Cs1 O8 Pr1 Te2 [Pnna], 300 K | ML-r2SCAN meta-GGA | median speed of heat-carrying phonons 1.9 km/s
Ce1 Cl1 Co4 H2 O8 [P-6m2] | ML-r2SCAN+U | specific isochoric heat capacity c_v at T = 298 K 0.54 J/(g K)